crystal & functional & remark & result \\
\hline
amorphous Si0.67Al0.24Sc0.09O1.31N0.35 & ML-r²SCAN & a learned potential made the glass & estimated gap with tail states 3.4 eV \\
amorphous Te0.73Ti0.27O1.41N0.4 & ML-r²SCAN & a learned potential made the glass & estimated gap with tail states 1.9 eV \\
amorphous Si89Sr7Mg4 oxide & ML-HSE & a learned potential made the glass & estimated gap with tail states 5.7 eV \\
amorphous Ta0.92Mg0.08O1.32N0.71 & ML-HSE & a learned potential made the glass & estimated gap with tail states 3.2 eV \\
amorphous Al2O3–Sc2O3–MgO (37.2 mol% Al2O3, 28.1 mol% Sc2O3, 34.7 mol% MgO) & ML-r²SCAN & a learned potential made the glass & estimated gap with tail states 4.0 eV \\
amorphous Ge22As20S58 & ML-HSE & a learned potential made the glass & estimated gap without tail states 2.7 eV \\
amorphous Ge18Si19Se63 (at.%) & ML-HSE & a learned potential made the glass & estimated gap without tail states 2.5 eV \\
amorphous Al40Si33Sr27 oxynitride with 18% N & ML-HSE & a learned potential made the glass & estimated gap with tail states 4.2 eV \\
amorphous Ga16Si21Se59S4 (at.%) & ML-HSE & a learned potential made the glass & estimated gap without tail states 2.7 eV \\
amorphous Al65Sb35 oxynitride with 8% N & ML-HSE & a learned potential made the glass & estimated gap with tail states 3.7 eV \\
amorphous Mg50Sb37La13 oxynitride with 6% N & ML-HSE & a learned potential made the glass & estimated gap with tail states 3.8 eV \\
amorphous Si5Sb23Te50Se22 (at.%) & ML-HSE & a learned potential made the glass & estimated gap without tail states 1.4 eV \\